Approximate values from a learned model for possibly hypothetical materials

amorphous Cu56W24Ca20 oxide was studied in ML-DFT-r2SCAN (remark: a learned potential made the glass), where its static dielectric constant equals 12.7.
Within ML-DFT-r2SCAN, a-Ta0.41Al0.3Zr0.16Nb0.13O2.12 (remark: a learned potential made the glass) is found to have a static dielectric constant of 16.0.